Estimated by a model fitted to DFT

With ML-r2SCAN+rVV10, we obtain for the interface between Pd(001) and YTaO4(−111) (M′-fergusonite type) (remark: this method failed a lab check: a work of adhesion's change between two substrates) a separation work of 1.06 J/m².
With ML-r2SCAN+rVV10, we obtain for Pd3Te2(010) with a Mo2B(001) overlayer an ideal work of separation (W_sep) of 3.44 J/m².
Calculations on Ba2PdF6(100) with a FeAl3Si2(100) overlayer with ML-r2SCAN+rVV10 (remark: this method failed a lab check: work of separation) yield an ideal work of separation (W_sep) of 1.42 J/m².
Calculations on ThIr5(0001) with a V5Si3(101) overlayer with ML-r2SCAN+rVV10 yield an ideal work of separation (W_sep) of 6.01 J/m².
With ML-r2SCAN+rVV10, we obtain for Rh(111) with a Cu6Sn5(110) overlayer an ideal work of separation (W_sep) of 3.26 J/m².
With ML-r2SCAN+rVV10, we obtain for the interface between Sb(0001) and BaO-ended BaZrO3(001) (cubic perovskite type) (remark: this method failed a lab check: a work of adhesion's change between two substrates) a separation work of 0.33 J/m².
With ML-r2SCAN+rVV10, we obtain for the interface between V(110) and ZrSi(111) (FeB type) (remark: this method has passed no lab check, and failed one on pairs that react) a separation work of 3.89 J/m².
Calculations on Pm-3m AuZn(100) on Pnma BaI2(001) with ML-r2SCAN+rVV10 (remark: this method failed a lab check: work of separation) yield an ideal work of separation (W_sep) of 0.49 J/m².
Calculations on Pnma Co2Si(001) on Pm-3n V3Sn(100) with ML-r2SCAN+rVV10 yield an ideal work of separation (W_sep) of 4.49 J/m².
Calculations on AlSb(111)B with a rhombohedral MoS2(0001) overlayer with ML-r2SCAN+rVV10 yield an ideal work of separation (W_sep) of 0.27 J/m².
With ML-r2SCAN+rVV10, we obtain for KTaO3(100) with a TaAs(001) overlayer (remark: this method failed a lab check: work of separation) an ideal work of separation (W_sep) of 0.44 J/m².
Calculations on La3TaO7(100) with a CaZnF4(001) overlayer with ML-r2SCAN+rVV10 yield an ideal work of separation (W_sep) of 0.58 J/m².